A native tantalum interstitial (Ta_{i}) in lanthanum orthotantalate (LaTaO4) [C2/c, monoclinic] was studied in ML-hybrid DFT (HSE06) (remark: further charges may be stable), where its acceptor level (−1/0) above Ev equals 4.8 eV.

Within ML-r2SCAN with HSE06 band edges, niobium incorporated on the silicon sublattice (NbSi) in ordered MgSiAs1.5P0.5 [C2, monoclinic] (remark: further charges may be stable) is found to have an acceptor level (−1/0) above Ev of 1.7 eV.

Nitrogen incorporated on the selenium sublattice (NSe) in CuSbOSe [Pmc21, orthorhombic] was studied in ML-hybrid DFT (HSE06) (remark: further charges may be stable), where its acceptor level (−1/0) above Ev equals 0.0 eV.

C on O's site in GeSiO4 [P3121] was studied in ML-r2SCAN with HSE06 band edges (remark: further charges may be stable), where its acceptor level (−1/0) above Ev equals 4.6 eV.

Within ML-DD-RSH-CAM, Sc on N's site in La2ScN3 [C2/c] (remark: further charges may be stable) is found to have an acceptor level (−1/0) above Ev of 2.0 eV.

A native arsenic interstitial (As_{i}) in B2SbAs [I-42d, tetragonal] was studied in ML-hybrid DFT (HSE06) (remark: further charges may be stable), where its acceptor level (−1/0) above Ev equals 0.7 eV.

Magnesium incorporated on the aluminum sublattice (MgAl) in ordered CuAlTe1.5S0.5 [C2, monoclinic] was studied in ML-hybrid DFT (HSE06) (remark: further charges may be stable), where its acceptor level (−1/0) above Ev equals 0.0 eV.

Hg on Al's site in HgAl2Te4 [P4/nbm] was studied in ML-r2SCAN+rVV10 with HSE06 band edges (remark: further charges may be stable), where its acceptor level (−1/0) above Ev equals 0.2 eV.